Estimates for ideal, clean interfaces

ML-predicted r2SCAN+rVV10 gives the Nb₃Al₂C (110) [P4₁32]/SrMoO₄ (101) [I4₁/a] interface (remark: this method failed a lab check: work of separation) an interface separation energy of 1.2 J/m2.